Machine-learning estimates for materials that may not exist.

amorphous Si–Al–Ti–O–N (20.2 at.% Si, 18.2 at.% Al, 1.2 at.% Ti, 41.1 at.% O and 19.3 at.% N) was studied in ML-r²SCAN (remark: a learned potential made the glass), where its ΔE$_{f}$ equals -2.34 eV atom⁻¹.

Within ML-r²SCAN+D3, amorphous GeTeSe (atomic ratio Ge:Te:Se = 16:64:20) (remark: a learned potential made the glass) is found to have a ΔE$_{f}$ of 0.04 eV atom⁻¹.

amorphous Ti–Si–Al–O (13.6 at.% Ti, 12.5 at.% Si, 8.7 at.% Al and 65.2 at.% O) was studied in ML-r²SCAN (remark: a learned potential made the glass), where its ΔE$_{f}$ equals -3.00 eV atom⁻¹.

amorphous Si–Ta–Y–O (18.8 at.% Si, 8.2 at.% Ta, 5.9 at.% Y and 67.1 at.% O) was studied in ML-r²SCAN (remark: a learned potential made the glass), where its ΔE$_{f}$ equals -3.07 eV atom⁻¹.

amorphous Sb81Zn13Mg6 oxide was studied in ML-r²SCAN (remark: a learned potential made the glass), where its ΔE$_{f}$ equals -1.86 eV atom⁻¹.

amorphous GaAlSeS (atomic ratio Ga:Al:Se:S = 22:22:31:25) was studied in ML-r²SCAN+D3 (remark: a learned potential made the glass), where its ΔE$_{f}$ equals -0.88 eV atom⁻¹.

Within ML-r²SCAN, amorphous Mg–Ti–Si–O (23 at.% Mg, 12.3 at.% Ti, 5.7 at.% Si and 59 at.% O) (remark: a learned potential made the glass) is found to have a ΔE$_{f}$ of -2.98 eV atom⁻¹.

amorphous As53Y47 oxide was studied in ML-r²SCAN (remark: a learned potential made the glass), where its ΔE$_{f}$ equals -2.78 eV atom⁻¹.

Within ML-r²SCAN, amorphous Si62Ta38 oxynitride with 19% N (remark: a learned potential made the glass) is found to have a ΔE$_{f}$ of -2.49 eV atom⁻¹.

amorphous Si44Ta42Al14 oxide was studied in ML-r²SCAN (remark: a learned potential made the glass), where its ΔE$_{f}$ equals -2.94 eV atom⁻¹.

amorphous Sb73Ta27 oxynitride with 37% N was studied in ML-r²SCAN (remark: a learned potential made the glass), where its ΔE$_{f}$ equals -1.44 eV atom⁻¹.

amorphous Si–Sr–La–O (19.5 at.% Si, 14.4 at.% Sr, 5.1 at.% La and 61 at.% O) was studied in ML-r²SCAN (remark: a learned potential made the glass), where its ΔE$_{f}$ equals -3.22 eV atom⁻¹.

Within ML-r²SCAN+D3, amorphous GeAsTeSe (atomic ratio Ge:As:Te:Se = 1:13:8:78) (remark: a learned potential made the glass) is found to have a ΔE$_{f}$ of 0.06 eV atom⁻¹.

amorphous Si–Ti–O–N (30.3 at.% Si, 5.8 at.% Ti, 47.3 at.% O and 16.6 at.% N) was studied in ML-r²SCAN (remark: a learned potential made the glass), where its ΔE$_{f}$ equals -2.37 eV atom⁻¹.

Within ML-r²SCAN, amorphous Si–Sc–O–N (29.9 at.% Si, 8.4 at.% Sc, 40.1 at.% O and 21.6 at.% N) (remark: a learned potential made the glass) is found to have a ΔE$_{f}$ of -2.34 eV atom⁻¹.

Within ML-r²SCAN, amorphous Sb57Sr25Al12Ta6 oxide (remark: a learned potential made the glass) is found to have a ΔE$_{f}$ of -2.38 eV atom⁻¹.

amorphous As59Ta33Mg8 oxide was studied in ML-r²SCAN (remark: a learned potential made the glass), where its ΔE$_{f}$ equals -2.34 eV atom⁻¹.

Within ML-r²SCAN, amorphous Si–Sc–Mg–O (24.6 at.% Si, 6.1 at.% Sc, 5.4 at.% Mg and 63.8 at.% O) (remark: a learned potential made the glass) is found to have a ΔE$_{f}$ of -3.03 eV atom⁻¹.

Within ML-r²SCAN, amorphous Si–La–Sc–O–N (19.2 at.% Si, 10.6 at.% La, 9.4 at.% Sc, 46.3 at.% O and 14.6 at.% N) (remark: a learned potential made the glass) is found to have a ΔE$_{f}$ of -2.86 eV atom⁻¹.

amorphous Sb75Mg25 oxynitride with 29% N was studied in ML-r²SCAN (remark: a learned potential made the glass), where its ΔE$_{f}$ equals -1.47 eV atom⁻¹.

Within ML-r²SCAN, amorphous Si60Al26Y8La6 oxynitride with 24% N (remark: a learned potential made the glass) is found to have a ΔE$_{f}$ of -2.58 eV atom⁻¹.

amorphous Si–Mg–Al–Ti–O–N (18.8 at.% Si, 12.4 at.% Mg, 8.1 at.% Al, 3.4 at.% Ti, 34.4 at.% O and 22.9 at.% N) was studied in ML-r²SCAN (remark: a learned potential made the glass), where its ΔE$_{f}$ equals -2.20 eV atom⁻¹.

amorphous As16Ge3Se81 was studied in ML-r²SCAN+D3 (remark: a learned potential made the glass), where its ΔE$_{f}$ equals 0.02 eV atom⁻¹.

amorphous GeSbTe (atomic ratio Ge:Sb:Te = 18:76:6) was studied in ML-r²SCAN+D3 (remark: a learned potential made the glass), where its ΔE$_{f}$ equals 0.04 eV atom⁻¹.

amorphous Al–Ta–O–N (19.4 at.% Al, 15.8 at.% Ta, 57 at.% O and 7.8 at.% N) was studied in ML-r²SCAN (remark: a learned potential made the glass), where its ΔE$_{f}$ equals -2.76 eV atom⁻¹.

Within ML-r²SCAN+D3, amorphous GeAsS (atomic ratio Ge:As:S = 7:11:82) (remark: a learned potential made the glass) is found to have a ΔE$_{f}$ of -0.04 eV atom⁻¹.

amorphous Si–La–Al–Ta–O (18.9 at.% Si, 11.1 at.% La, 4.3 at.% Al, 1.4 at.% Ta and 64.3 at.% O) was studied in ML-r²SCAN (remark: a learned potential made the glass), where its ΔE$_{f}$ equals -3.22 eV atom⁻¹.

amorphous Si–Ti–Sr–O–N (20.8 at.% Si, 13.1 at.% Ti, 2.6 at.% Sr, 49.5 at.% O and 14 at.% N) was studied in ML-r²SCAN (remark: a learned potential made the glass), where its ΔE$_{f}$ equals -2.53 eV atom⁻¹.

amorphous Si58Al38La4 oxide was studied in ML-r²SCAN (remark: a learned potential made the glass), where its ΔE$_{f}$ equals -3.01 eV atom⁻¹.

Within ML-r²SCAN, amorphous Ta–Si–Al–O–N (15.7 at.% Ta, 14.7 at.% Si, 3 at.% Al, 53.3 at.% O and 13.3 at.% N) (remark: a learned potential made the glass) is found to have a ΔE$_{f}$ of -2.49 eV atom⁻¹.

amorphous GaGeSbS (atomic ratio Ga:Ge:Sb:S = 20:15:34:31) was studied in ML-r²SCAN+D3 (remark: a learned potential made the glass), where its ΔE$_{f}$ equals -0.25 eV atom⁻¹.

Within ML-r²SCAN, amorphous Si–Al–Ti–O (27.3 at.% Si, 4.8 at.% Al, 2 at.% Ti and 65.9 at.% O) (remark: a learned potential made the glass) is found to have a ΔE$_{f}$ of -2.95 eV atom⁻¹.